Machine-learning estimates, not calculations

MoC (10-10) [P-6m2] deposited on LiGa (111) [Fd-3m]; ML-predicted r2SCAN+rVV10; work of separation per unit area: 2.1 J m-2
Mo5Si3 (100) [I4/mcm] deposited on GdSb (100) [Fm-3m]; ML-predicted r2SCAN+rVV10; work of separation per unit area: 2.79 J m-2
Lu (0001) [P6_3/mmc] deposited on NbB (001) [Cmcm]; ML-predicted r2SCAN+rVV10; work of separation per unit area: 3.67 J m-2
Hf2S (10-12) [P6_3/mmc] deposited on CuAu (001) [P4/mmm]; ML-predicted r2SCAN+rVV10; work of separation per unit area: 3.74 J m-2
ScPt3 (111) [Pm-3m] deposited on PdCoO2 (0001) [R-3m]; ML-predicted r2SCAN+rVV10; work of separation per unit area: 4.72 J m-2
P63/mmc Mg(10-11) on C2/c SrGa4O7(100); ML-predicted r2SCAN+rVV10 (remark: this method failed a lab check: work of separation); work of separation per unit area: 2.05 J m-2
Im-3m Na(100) on P4/nmm AgLaOS(102); ML-predicted r2SCAN+rVV10 (remark: this method failed a lab check: work of separation); work of separation per unit area: 0.77 J m-2
Fe2B (101) [I4/mcm] deposited on CeO2 (110) [Fm-3m]; ML-predicted r2SCAN+rVV10 (remark: this method failed a lab check: work of separation); work of separation per unit area: 1.74 J m-2
CuTe (001) [Pmmn] deposited on Nb3Se4 (10-10) [P6_3/m]; ML-predicted r2SCAN+rVV10; work of separation per unit area: 0.85 J m-2
PtSn (10-10) [P6_3/mmc] deposited on Ta (100) [Im-3m]; ML-predicted r2SCAN+rVV10; work of separation per unit area: 3.47 J m-2
Nb2O5 (100) [C2/c] deposited on SnSe (100) [Pnma]; ML-predicted r2SCAN+rVV10; work of separation per unit area: 0.37 J m-2
PaN (100) [Fm-3m] deposited on NbGa3 (001) [I4/mmm]; ML-predicted r2SCAN+rVV10; work of separation per unit area: 2.36 J m-2
Gd2O3 (110) [Ia-3] deposited on LaAlO3 (10-14) [R-3c]; ML-predicted r2SCAN+rVV10; work of separation per unit area: 1.71 J m-2
Ti6O (10-10) [P-31c] deposited on CaZn2P2 (0001) [P-3m1]; ML-predicted r2SCAN+rVV10 (remark: this method failed a lab check: work of separation); work of separation per unit area: 2.98 J m-2
Pm-3m NdHg(111) on Cmcm ScGe(010); ML-predicted r2SCAN+rVV10; work of separation per unit area: 1.55 J m-2
CaP (10-10) [P-62m] deposited on MgSe (100) [Fm-3m]; ML-predicted r2SCAN+rVV10; work of separation per unit area: 0.98 J m-2
P6222 TaGe2(10-11) on P63/mmc Hf(10-10); ML-predicted r2SCAN+rVV10; work of separation per unit area: 3.82 J m-2
HfH2 (101) [I4/mmm] deposited on SrSiO3 (11-1) [C2/c]; ML-predicted r2SCAN+rVV10 (remark: this method failed a lab check: work of separation); work of separation per unit area: 0.83 J m-2
Ta2C (0001) [P-3m1] deposited on GaAs (100) [F-43m]; ML-predicted r2SCAN+rVV10 (remark: this method failed a lab check: work of separation); work of separation per unit area: 3.12 J m-2
PtCoO2 (0001) [R-3m] deposited on SrNbO3 (010) [Pnma]; ML-predicted r2SCAN+rVV10; work of separation per unit area: 3.93 J m-2
Na3P (10-10) [P6_3/mmc] deposited on Sr3V2O8 (0001) [R-3m]; ML-predicted r2SCAN+rVV10; work of separation per unit area: 0.71 J m-2
B13C2 (0001) [R-3m] deposited on Ba2MgWO6 (111) [Fm-3m]; ML-predicted r2SCAN+rVV10 (remark: this method failed a lab check: work of separation); work of separation per unit area: 3.4 J m-2
TaN (10-10) [P-62m] deposited on RuO2 (101) [P4_2/mnm]; ML-predicted r2SCAN+rVV10; work of separation per unit area: 3.73 J m-2
Cu2HgSiTe4 (001) [I-42m] deposited on LaYO3 (100) [Pnma]; ML-predicted r2SCAN+rVV10; work of separation per unit area: 0.79 J m-2